* CaCu8Mg6Pd3 [No. 25]: ML-r2SCAN predicted electronic band gap 0.00 eV
* fresnoite (Ba2O8Si2Ti), Cl substitutional on O (Cl_O): ML-DD-RSH-CAM (remark: further charges may be stable) donor level (0/1+) above E_v 5.09 eV
* AlCs2InSe4 [No. 5]: ML-r2SCAN+rVV10 formation enthalpy -1.23 eV/atom
* Na2O4W(012) [No. 70], from the bulk band edges: ML-r2SCAN valence band maximum below the vacuum level 7.15 eV
* Mg2NiO4 [No. 139]: ML-r2SCAN+U m_e* 0.57 mₑ
* amorphous Si54Al23Zr23 oxynitride with 35% N: ML-r2SCAN+rVV10 (remark: a learned potential made the glass) Young's modulus E 139 GPa
* (Ba,V)O_x-inserted amorphous SiO2/HfO2 (inserted cations: 50% Ba, 50% V): ML-r2SCAN (remark: a learned potential made the glass; this method failed a lab check; the HfO2 is largely crystalline) ΔV_th -0.775 V
* NY2(112) [No. 141]: ML-r2SCAN E_vac − E_F 2.92 eV
* P2PtRb2 [No. 63]: ML-r2SCAN+rVV10 predicted electronic band gap 0.81 eV
* Bi2F9Fe [No. 165]: ML-r2SCAN+rVV10 shear modulus 32.3 GPa
* In2O5Zn2 [No. 46]: ML-G0W0 with spin-orbit coupling predicted electronic band gap 2.19 eV
* amorphous Ta34Si9Sb7S50: ML-r2SCAN+rVV10 (remark: a learned potential made the glass) ρ 7.39 g/cm^3
* K2O19Si8Zn2 [No. 6]: ML-r2SCAN+rVV10 shear modulus 28.7 GPa
* Ba4O12Ta2TiZn [No. 123]: ML-r2SCANh (remark: without LO-TO splitting) highest optical phonon frequency at Γ 814 1/cm
* TlLa11O6F24 [C2]: ML-G0W0 with spin-orbit coupling predicted electronic band gap 5.94 eV
* MgNi4Th [No. 216]: ML-r2SCAN plasma energy 3.01 eV
* amorphous Nb0.6Zr0.4O2.3 on Si: ML-r2SCAN with hybrid band edges (remark: a learned potential made the glass; this method failed a lab check) conduction-edge offset (Nb0.6Zr0.4O2.3 relative to Si) 0.36 eV
* amorphous La0.6Pu0.4O1.7 on 4H-SiC: ML-r2SCAN with hybrid band edges (remark: a learned potential made the glass; this method failed a lab check) conduction-edge offset (La0.6Pu0.4O1.7 relative to 4H-SiC) 0.09 eV
* Ta3Sb/AlGaN2 (10-10) interface: ML-r2SCAN interfacial energy 1.31 J/m2
* junction between Ga0.8125In0.1875P and Zn0.6875Hg0.3125Se grown on GaP(001): ML-HSE06 + spin-orbit coupling (remark: this method failed a lab check) hole barrier from In0.1875Ga0.8125P into Hg0.3125Zn0.6875Se -0.12 eV
* AlRhSi2 [No. 62]: ML-r2SCAN room-temperature resistivity 32.8 μΩ-cm
* Ge3La3Na3Sb6Sc10 [No. 99]: ML-PBEsol + spin-orbit coupling room-temperature resistivity 75 μΩ-cm
* amorphous ZnO-ZrO2-HfO2 (39 mol% ZrO2 and 21 mol% HfO2, balance ZnO): ML-r2SCAN+rVV10 (remark: a learned potential made the glass) Young's modulus E 123 GPa
* ScPt3/Si (111) interface, with S segregation: ML-r2SCAN with HSE06 band edges (remark: this method failed a lab check) Schottky barrier height for electrons 0.54 eV
* Mg3Pd5 [No. 140], Mg_Pd–Pd_Mg double antisite, charge: 0: ML-r2SCAN antisite pair formation energy (nearby sites) 0.85 eV
* Y3Sc9Ga4N16 [C2/m], carriers: electrons: ML-HSE06 with spin-orbit coupling where it matters, over all directions m_e* 0.50 mₑ
* Li3TaO4 [P-43m], interstitial Li: ML-HSE06 (remark: further charges may be stable) donor level (0/1+) above E_v 5.69 eV
* InNb2Pt(0001) [No. 194]: ML-r2SCAN surface energy 1.75 J/m2
* Ge2Mg6Sb3Sc3Te11 [No. 5]: ML-r2SCAN+rVV10 formation enthalpy -0.85 eV/atom
* B6CNb2Zr3 [No. 71]: ML-r2SCAN bulk modulus B_0 250 GPa
* AlS2Zr6 [No. 58]: ML-r2SCAN+U (remark: without LO-TO splitting) highest optical phonon frequency at Γ 368 1/cm
* amorphous Ge40Ga39Zn21 oxide: ML-r2SCAN+rVV10 (remark: a learned potential made the glass) Young's modulus E 85 GPa